Machine-learning estimates, not calculations

According to estimated HSE06 hybrid DFT, a B atom occupying a Si lattice site complexed with interstitial Mn in beta-silicon nitride (remark: shallow levels aren't counted) has a (1−/2−) double acceptor level above the valence band of 5.6 eV.
At the estimated HSE06 hybrid DFT level, a S atom occupying an O lattice site complexed with an Y atom occupying a Hf lattice site in monoclinic hafnia (remark: shallow levels aren't counted) shows a (5+/3+) transition level above the valence band of 1.23 eV.
According to ML-HSE06 hybrid DFT, N on S's site next to Si on S's site in 2H-WS2 in P63/mmc (remark: shallow levels aren't counted) has a (0/1−) acceptor level above the valence band of 0.34 eV.
At the surrogate HSE06 hybrid DFT level, a Mo atom occupying a La lattice site complexed with a S atom occupying an O lattice site in A-lanthana (remark: shallow levels aren't counted) shows a (2+/1+) double donor level above the valence band of 2.47 eV.
At the estimated HSE06 hybrid DFT level, Re on Be's site next to interstitial H in wurtzite BeO in P63mc (remark: shallow levels aren't counted) shows a (0/1−) acceptor level above the valence band of 7.32 eV.
At the ML-estimated HSE06 hybrid DFT level, P on O's site next to Sn on Zr's site in monoclinic ZrO2 in P21/c (remark: shallow levels aren't counted) shows a (7+/5+) transition level above the valence band of 1.15 eV.
At the ML-HSE06 hybrid DFT level, a Mn atom occupying a Ga lattice site complexed with a Ti atom occupying a Ga lattice site in beta-gallium(III) oxide (remark: shallow levels aren't counted) shows a (0/1−) acceptor level above the valence band of 4.02 eV.
At the ML-predicted HSE06 hybrid DFT level, a B atom occupying an In lattice site complexed with a Nb atom occupying an In lattice site in bixbyite indium(III) oxide in No. 206 (remark: shallow levels aren't counted) shows a (3+/2+) triple donor level above the valence band of 0.15 eV.
At the ML-HSE06 hybrid DFT level, a P atom occupying a La lattice site complexed with interstitial K in rhombohedral LAO (remark: shallow levels aren't counted) shows a (4+/3+) transition level above the valence band of 0.03 eV.
At the ML-HSE06 hybrid DFT level, a Pt atom occupying a C lattice site complexed with interstitial Li in 4H-silicon carbide (remark: shallow levels aren't counted) shows a (1+/0) donor level above the valence band of 1.76 eV.
According to estimated HSE06 hybrid DFT, a Be atom occupying a Si lattice site complexed with a N atom occupying an O lattice site in α-quartz silicon dioxide in No. 154 (remark: shallow levels aren't counted) has a (2−/3−) triple acceptor level above the valence band of 6 eV.
At the ML-HSE06 hybrid DFT level, an In atom occupying a Ga lattice site complexed with a P atom occupying a Ga lattice site in gallium(III) arsenide (remark: shallow levels aren't counted) shows a (2+/1+) double donor level above the valence band of 0.82 eV.
According to ML-estimated HSE06 hybrid DFT, an Al atom occupying a Sn lattice site complexed with a W atom occupying a Sn lattice site in rutile stannic oxide in No. 136 (remark: shallow levels aren't counted) has a (1+/0) donor level above the valence band of 2.69 eV.
At the ML-estimated HSE06 hybrid DFT level, a C atom occupying an O lattice site complexed with an In atom occupying a Zr lattice site in ordered Hf0.5Zr0.5O2 in No. 7 (ordered mixed crystal) (remark: shallow levels aren't counted) shows a (3+/1+) transition level above the valence band of 3.1 eV.
According to ML-estimated HSE06 hybrid DFT, an Al atom occupying a Ge lattice site complexed with a S atom occupying an O lattice site in rutile germania in No. 136 (remark: shallow levels aren't counted) has a (1+/0) donor level above the valence band of 1.26 eV.
According to ML-predicted HSE06 hybrid DFT, a W atom occupying a Ga lattice site complexed with a Zn atom occupying a Ga lattice site in gallium(III) nitride (remark: shallow levels aren't counted) has a (1+/0) donor level above the valence band of 2.36 eV.
According to ML-estimated HSE06 hybrid DFT, a Mn atom occupying a Ga lattice site complexed with a Se atom occupying a P lattice site in gallium(III) phosphide (remark: shallow levels aren't counted) has a (1+/0) donor level above the valence band of 0.18 eV.
At the estimated HSE06 hybrid DFT level, a C atom occupying a Te lattice site complexed with a Fe atom occupying a Zn lattice site in zinc telluride (remark: shallow levels aren't counted) shows a (0/1−) acceptor level above the valence band of 0.19 eV.
At the ML-HSE06 hybrid DFT level, a Sn atom occupying an Al lattice site complexed with a Zr atom occupying an Al lattice site in aluminum nitride (remark: shallow levels aren't counted) shows a (0/1−) acceptor level above the valence band of 4.63 eV.
At the ML-HSE06 hybrid DFT level, Se on a lattice site complexed with interstitial Li in silicon (remark: shallow levels aren't counted) shows a (1+/0) donor level above the valence band of 1.09 eV.
At the ML-HSE06 hybrid DFT level, a S atom occupying a Sb lattice site complexed with a Te atom occupying a Sb lattice site in gallium antimonide (remark: shallow levels aren't counted) shows a (2+/0) transition level above the valence band of 0.49 eV.
At the surrogate HSE06 hybrid DFT level, a Be atom occupying a B lattice site complexed with an In atom occupying a B lattice site in hexagonal boron nitride (remark: shallow levels aren't counted) shows a (1+/0) donor level above the valence band of 0.43 eV.
According to ML-HSE06 hybrid DFT, a Na atom occupying a Cu lattice site complexed with interstitial H in copper(I) oxide in No. 224 (remark: shallow levels aren't counted) has a (1+/0) donor level above the valence band of 0.94 eV.
At the ML-estimated HSE06 hybrid DFT level, a P atom occupying an O lattice site complexed with a Sc monovacancy in bixbyite scandia (remark: shallow levels aren't counted) shows a (2+/0) transition level above the valence band of 2.58 eV.
According to ML-predicted HSE06 hybrid DFT, a F atom occupying an O lattice site complexed with interstitial Be in bixbyite yttria (remark: shallow levels aren't counted) has a (1+/1−) transition level above the valence band of 5.02 eV.
According to ML-predicted HSE06 hybrid DFT, an As atom occupying a Zn lattice site complexed with a Na atom occupying a Zn lattice site in zinc(II) oxide (remark: shallow levels aren't counted) has a (1+/0) donor level above the valence band of 1.89 eV.
According to estimated HSE06 hybrid DFT, an Y atom occupying an Al lattice site complexed with interstitial H in α-aluminum oxide (remark: shallow levels aren't counted) has a (1+/1−) transition level above the valence band of 5.42 eV.
At the ML-estimated HSE06 hybrid DFT level, a Cd atom occupying a Si lattice site complexed with a Ni atom occupying a Si lattice site in zircon (ZrSiO4) (remark: shallow levels aren't counted) shows a (0/1−) acceptor level above the valence band of 1.43 eV.
At the surrogate HSE06 hybrid DFT level, Br on O's site next to a vacancy of Ga in InGaZnO4 in P2/m (an ordered alloy) (remark: shallow levels aren't counted) shows a (3+/2+) triple donor level above the valence band of 0.56 eV.
At the ML-estimated HSE06 hybrid DFT level, a S atom occupying an As lattice site complexed with interstitial O in aluminum arsenide (remark: shallow levels aren't counted) shows a (1+/1−) transition level above the valence band of 2.06 eV.
According to ML-estimated HSE06 hybrid DFT, a Ga atom occupying a N lattice site complexed with interstitial C in disilicon dinitride oxide in No. 36 (remark: shallow levels aren't counted) has a (1+/0) donor level above the valence band of 2.5 eV.
At the ML-HSE06 hybrid DFT level, a Mg atom occupying a Ce lattice site complexed with a Mn atom occupying a Ce lattice site in ceria (cerium dioxide) in No. 225 (remark: shallow levels aren't counted) shows a (2−/3−) triple acceptor level above the valence band of 2.06 eV.